Estimates for ideal, clean interfaces

## F-43m InP (111)A/F-43m GaAs (111)A
ML-predicted r²SCAN+rVV10 results
work of separation: 1.83 J/m²

## P63/mmc Mg (0001)/P4/mmm TaRu (101)
ML-predicted r²SCAN+rVV10 results
work of separation: 2.63 J/m²

## P4/mmm TiAlN2 (110) [rock salt (100)]/C2/m GaTe (20-1)
ML-predicted r²SCAN+rVV10 results
remark: this method failed a lab check: work of separation
work of separation: 0.41 J/m²

## Pmmn TaNi3 (010)/I-42d CuAlTe2 (110)
ML-predicted r²SCAN+rVV10 results
remark: this method failed a lab check: work of separation
work of separation: 2.61 J/m²

## Immm Li2PdO2 (011)/Cmcm BaZnOS (001)
ML-predicted r²SCAN+rVV10 results
work of separation: 0.36 J/m²

## Fm-3m Pd (100)/P4/mmm TaRu (101)
ML-predicted r²SCAN+rVV10 results
work of separation: 4.94 J/m²

## I4/mmm VNi3 (001)/Immm CsS (011)
ML-predicted r²SCAN+rVV10 results
remark: this method failed a lab check: work of separation
work of separation: 1.49 J/m²

## Fm-3m PbSe (111)/F-43m BeSe (111)A
ML-predicted r²SCAN+rVV10 results
work of separation: 0.44 J/m²